These calculated values have been blurred a little, so none is exact.

We report the approximate r²SCAN energy of an interstitial in bulk GaN relative to the main interface site for interstitial Cu at the In₀.₂₅Ga₀.₇₅N/GaN(0001) interface (areal density 2.85 × 10¹⁴ cm⁻²) as 0.4 eV.
For reference, the approximate r²SCAN diffusivity activation energy E_A for Nb migration by the vacancy mechanism in Au (Fm-3m, fcc, on Au's site, paired with a vacancy of Au) is about 1.63 eV.
In the approximate PBE0 description of the vacancy–B complex (VN–BAl) in aluminum nitride (remark: B_Al–v_N(-3) can rearrange into a lower defect; B_Al–v_N can rearrange into a lower defect), the E(3−/−) - E_VBM is about 5.52 eV.
Note on the Na–Sn complex (Naᵢ–Sn_Si) in alpha-quartz silica: association energy (positive = bound) for neutral pair from neutral constituents with approximate HSE is 2.3 eV.
